Output of a DFT surrogate

We ran ML-r2SCAN+rVV10 on the KH(100) [Fm-3m]/InGaAs2(100) [P-4m2] [zincblende (110)] interface (remark: this method failed a lab check) and found that its work of separation is 0.5 J/m².
We ran ML-r2SCAN+rVV10 on the ZnSnF6(01-12) [R-3]/AlWO4(20-1) [C2/m] interface (remark: this method failed a lab check) and found that its work of separation is 0.8 J/m².
When the Ba3SiO5(001) [I4/mcm]/TaN(100) [Fm-3m] interface is calculated with ML-r2SCAN+rVV10 (remark: this method failed a lab check), the work of separation is 1.2 J/m².
We ran ML-r2SCAN+rVV10 on the Pt(100) [Fm-3m]/BaTiO3(110) [P4mm] interface (remark: this method failed a lab check) and found that its work of separation is 1.4 J/m².
When the CaF2(111) [Fm-3m]/V2O5(001) [P2_1/m] interface is calculated with ML-r2SCAN+rVV10 (remark: this method failed a lab check), the work of separation is 0.2 J/m².
When P63/mmc PtSn(10-10) on P-3m1 SrZn2P2(0001) is calculated with ML-r2SCAN+rVV10 (remark: this method failed a lab check), the work of separation is 1.0 J/m².
When the SrGa4(101) [I4/mmm]/TiN(100) [Fm-3m] interface, lattice match 2 is calculated with ML-r2SCAN+rVV10 (remark: this method failed a lab check), the work of separation is 1.1 J/m².
We ran ML-r2SCAN+rVV10 on the KCl(100) [Fm-3m]/AlGaN2(100) [Pmc2_1] [wurtzite (11-20)] interface (remark: this method failed a lab check) and found that its work of separation is 0.6 J/m².
When the Y2Si2O7(110) [C2/m]/Ba4As2O(101) [I4/mmm] interface is calculated with ML-r2SCAN+rVV10 (remark: this method failed a lab check), the work of separation is 0.9 J/m².
When the NaMgAs(001) [P4/nmm]/AlF3(11-20) [R-3c] interface is calculated with ML-r2SCAN+rVV10 (remark: this method failed a lab check), the work of separation is 0.3 J/m².
When the SrF2(110) [Fm-3m]/CuAlTe2(110) [I-42d] interface is calculated with ML-r2SCAN+rVV10 (remark: this method failed a lab check), the work of separation is 0.8 J/m².
We ran ML-r2SCAN+rVV10 on the GaN(110) [F-43m]/RbLaS2(10-14) [R-3m] interface (remark: this method failed a lab check) and found that its work of separation is 0.9 J/m².
We ran ML-r2SCAN+rVV10 on the GdScO3(001) [Pnma]/Ag3AsS3(11-20) [R3c] interface (remark: this method failed a lab check) and found that its work of separation is 1.0 J/m².
When I4/mmm In(101) on I-4 ZnAl2Se4(100) is calculated with ML-r2SCAN+rVV10 (remark: this method failed a lab check), the work of separation is 0.5 J/m².
When the BeO(10-10) [P6_3mc]/Zr2InN(0001) [P6_3/mmc] interface is calculated with ML-r2SCAN+rVV10 (remark: this method failed a lab check), the work of separation is 1.8 J/m².
When Cmcm CaAg(001) on I4/mmm Sr3Ti2O7(001) is calculated with ML-r2SCAN+rVV10 (remark: this method failed a lab check), the work of separation is 1.0 J/m².